Neural-network predictions for real and hypothetical materials (not simulated directly)

Crystal  Space group  System  Method  Result
aluminum iron lanthanum oxide (Al2FeLaO6)  R3, No. 146  300 K  ML-r2SCAN+U  isotopically pure κph 6 W/mK
Ba2PaBi3  C2/m  at 300 K  ML-DFT (r2SCAN)  isotopically pure κph 2.4 W/mK
Li3TaO4  Pmn21  at 300 K  ML-DFT (r2SCAN)  isotopically pure κph 12 W/mK
ordered Al0.5In0.5Sn2Se1.5S2.5  P61, No. 169  300 K  ML-DFT (r2SCAN)  isotopically pure κph 0.8 W/mK
BeCd7Si8Sb4P12  Pnma, No. 62  -  ML-r2SCAN+rVV10  isotopically pure average lattice thermal conductivity at 300 K (r2SCAN, BTE) 4 W/mK
BaSnSiS4  P-4m2, No. 115  300 K  ML-r2SCAN+rVV10  isotopically pure κph 1.0 W/mK
C12H18N2Zn  Imm2, No. 44  temperature: 300  ML-r2SCAN+rVV10  isotopically pure average lattice thermal conductivity at 300 K (r2SCAN, BTE) 1.5 W/mK
barium indium phosphide (BaIn2P2)  Cm, No. 8  -  ML-r2SCAN+rVV10  isotopically pure average lattice thermal conductivity at 300 K (r2SCAN, BTE) 4 W/mK
CaCO3 (calcium carbonate)  Pnma, No. 62  -  ML-DFT (r2SCAN)  isotopically pure average lattice thermal conductivity at 300 K (r2SCAN, BTE) 2.7 W/mK
Na2Sn2TeS4  C2/c, No. 15  temperature: 300  ML-r2SCAN+rVV10  isotopically pure average lattice thermal conductivity at 300 K (r2SCAN, BTE) 1.2 W/mK
ScOBr  P4/nmm  at 300 K  ML-DFT (r2SCAN)  isotopically pure κph 7 W/mK
BaZr2CoNiBiSb2  P3m1, No. 156  temperature: 300  ML-DFT (r2SCAN)  isotopically pure average lattice thermal conductivity at 300 K (r2SCAN, BTE) 5 W/mK